1. BaSr3Mg3NiF16 in P2: ML-r²SCAN mh* along c 29.0 mₑ
2. CsTmCaF6 in P21/m: ML-r2SCAN shifted to the HSE06 gap 589 nm birefringence 0.0110
3. Y5FePb3 in P63/mcm: ML-r²SCAN spin-orbit-corrected formation energy per atom -0.53 eV/atom
4. Y2Zn4AlSi3 in P-4m2: ML-r²SCAN unscreened Drude plasma energy 4.16 eV
5. In0.5625Ga0.4375As/Al0.125Ga0.875Sb on InAs(110): ML-HSE06+SOC predicted Eg(In0.5625Ga0.4375As) 0.257 eV
6. Cu2BaGeTeSe3 in P2/m: ML-r2SCAN+rVV10 predicted minimum vertical band gap in the presence of SOC 0.40 eV
7. BaPtO2 in Cmcm: ML-r²SCAN predicted bandgap volume deformation potential αV 2.41 eV
8. In0.4375Ga0.5625As0.875P0.125–MgSSe (Se fraction 0.9375) heterointerface, pseudomorphic on InP(110): ML-HSE06+SOC predicted Eg(In0.4375Ga0.5625As0.875P0.125) 0.67 eV